| compound | space group | case | method | diffusion energy barrier [eV] |
|---|---|---|---|---|
| Mn3Ge | Fm-3m | Mn migration by the vacancy mechanism, path: the easiest | ML-r2SCAN on a learned potential's paths | 0.60 |
| Sc5O5N | #8 | interstitial oxygen diffusion, path: the easiest | ML-r2SCAN on a learned potential's paths | 1.23 |
| Cu2InGaTe4 | #121 | interstitial copper diffusion, ion charge: 1, path: the easiest | ML-HSE06 on a learned potential's paths | 0.20 |
| CuZn4Se5 | R3m | Zn migration by the interstitial mechanism, charge: 2, path: the easiest | ML-HSE06 on a learned potential's paths | 0.46 |
| AgGaSe2 | I-42d | Ag migration by the interstitial mechanism, charge: 1, path: the easiest | ML-HSE06 on a learned potential's paths | 0.04 |
| Ba2Co6GePt15 | #225 | interstitial platinum diffusion, path: the easiest | ML-r2SCAN on a learned potential's paths | 0.96 |
| ZnIn2GeP4 | #121 | germanium vacancy diffusion, ion charge: 2, path: the easiest | ML-r2SCAN+rVV10 on a learned potential's paths | 2.09 |
| Ir6SbS4 | #63 | sulfur vacancy diffusion, path: the easiest | ML-r2SCAN on a learned potential's paths | 2.64 |